# Output of a DFT surrogate for known or invented materials (not first-principles results)

Calculations on amorphous Ge35Se49Te16 with an ML model of a learned potential yield a ρ of 4.4 g/cm^3.